| Crystal | Functional | Result |
|---|---|---|
| BaMoO3 (100) (Pm-3m)/Zr2Al (211) (I4/mcm) interface | ML-r2SCAN+rVV10 | contact potential difference Φ(BaMoO3) − Φ(Zr2Al) -0.69 eV |
| tantalum monoboride (010) (Cmcm)/AuSn4 (010) (Ccce) interface | ML-r2SCAN+rVV10 | contact potential difference Φ(TaB) − Φ(AuSn4) 0.05 eV |
| hafnium nitride (100) (Fm-3m)/titanium disilicide (010) (Cmcm) interface | ML-r2SCAN+rVV10 | contact potential difference Φ(HfN) − Φ(TiSi2) -2.55 eV |
| Cu3Sn (001) (Pmmn)/bismuth ruthenate (100) (Fd-3m) interface, coincidence cell 2 | ML-r2SCAN+rVV10 | contact potential difference Φ(Cu3Sn) − Φ(Bi2Ru2O7) 0.19 eV |
| Ag3Sn (100) (Pmmn)/Cu3Sn (100) (Pmmn) interface | ML-r2SCAN+rVV10 | contact potential difference Φ(Ag3Sn) − Φ(Cu3Sn) -0.16 eV |
| platinum (111) (Fm-3m)/ruthenium dioxide (110) (P4_2/mnm) interface | ML-r2SCAN+rVV10 | contact potential difference Φ(Pt) − Φ(RuO2) 0.29 eV |
| platinum manganese (001) (P4/mmm)/IrGe4 (0001) (P3_121) interface | ML-r2SCAN+rVV10 | contact potential difference Φ(MnPt) − Φ(IrGe4) 0.08 eV |
| Fm-3m Co2MnAl(111) on R-3m PtCoO2(0001) | ML-r2SCAN+rVV10 | contact potential difference Φ(Co2MnAl) − Φ(PtCoO2) -1.05 eV |